Properties predicted by machine learning for materials that may not exist (not first-principles results)

Sn₃Sc₂Sr₃Ba₆Se₁₅ in No. 1
functional: ML-r2SCAN+rVV10
cohesive energy Ec including the spin-orbit interaction: 4.53 eV per atom